Surrogate-model predictions

polar orthorhombic HfO2, As_O-Cd_Hf complex by surrogate HSE06 -> binding energy at E_F = mid-gap 0 eV
zinc-blende ZnSe, Cl_Se-Ti_Zn complex by estimated HSE06 -> binding energy (positive if they attract) (Cl_Se(+1) + Ti_Zn(+2) → Cl_Se–Ti_Zn(+3)) -0.93 eV
zinc-blende InP, substitutional Ni on the In site adjacent to C on the P sublattice by estimated HSE06 -> binding energy (positive if they attract) (C_P(-1) + Ni_In(0) → C_P–Ni_In(-1)) 0.1 eV
c-In2O3, nearest-neighbour configuration of the Co_i defect and a single Ga atom replacing In by ML-predicted HSE06 -> binding energy (positive if they attract) (Ga_In(0) + Co_i(+2) → Ga_In–Co_i(+2)) 0.37 eV
wurtzite AlN in P63mc, 1NN complex of Mo occupying one Al site with Te at a site normally held by N by estimated HSE06 -> binding energy (positive if they attract) (Mo_Al(-1) + Te_N(0) → Mo_Al–Te_N(-1)) 2.22 eV
diamond-cubic Ge in Fd-3m, Te on Ge's site next to interstitial Fe by surrogate HSE06 -> binding energy (positive if they attract) (Fermi level at mid-gap) -0.04 eV
CuAu-type InGaAs2, Al on In's site next to Be on Ga's site, an ordered alloy by surrogate HSE06 -> binding energy (positive if they attract) (between neutral defects) -0.06 eV
β-Ga2O3, N_i interstitial beside Nb replacing a Ga atom by ML-predicted HSE06 -> pair binding energy at total charge 0 1.22 eV
4H-SiC in P63mc, I on Si's site next to interstitial H by ML-HSE06 -> binding energy (positive if they attract) (I_Si(+2) + H_i(-1) → I_Si–H_i(+1)) 1.9 eV
MgO in Fm-3m, P replacing a Mg atom paired with Sr on the Mg site by surrogate HSE06 -> binding energy (positive if they attract) (between neutral defects) 0.49 eV
alpha-Al2O3 in R-3c, nearest-neighbor pair of an extra, interstitial Cu atom and interstitial Cu by surrogate HSE06 -> binding energy evaluated at the conduction band's bottom 0.74 eV
diamond cubic Si, Al on Si's site next to Ga on Si's site by ML-HSE06 -> pair binding energy for a Fermi level at the valence band's top 0.6 eV
diamond, nearest-neighbour configuration of the Ga_C substitutional defect and Be occupying one C site by ML-HSE06 -> binding energy with the Fermi level at the conduction band's bottom -3.06 eV
zinc-blende GaAs, Na_Ga-H_i complex by surrogate HSE06 -> binding energy (positive if they attract) (Fermi level at the conduction band's bottom) 0.42 eV
ZnTe in F-43m, complex of F occupying one Te site and substitutional N on the Te site at nearest-neighbour separation by ML-estimated HSE06 -> binding energy (positive if they attract) (F_Te(-1) + N_Te(-1) → F_Te–N_Te(-2)) 0.02 eV
anatase (TiO2), Ni on Ti's site next to interstitial H by ML-predicted HSE06 -> binding energy with pair and constituents neutral 2.4 eV